Estimates, from a fitted model

Columns: ML-estimated lattice constant a [Å]; ML-estimated Debye θ [K]
tetragonal YbGe2Ir2 (I4/mmm, no. 139) = 4.068, 234
cubic Cs3BiTe3 (P2_13, no. 198) = 12.26, 103
hexagonal K3Br9Au2 (P6_3/mmc, no. 194) = 8.60, 119
cubic V0.9Cr0.1Co2Sn (Fm-3m, no. 225) = 6.126, 346
cubic Fe2.152Zn0.538Al0.19O4 (Fd-3m, no. 227) = 8.87, 575
hexagonal TbCdGa (P-62m, no. 189) = 7.54, 300
tetragonal BaLa2PdO5 (P4/mbm, no. 127) = 6.75, 339
tetragonal GeSO (P4/nmm, no. 129) = 4.779, 298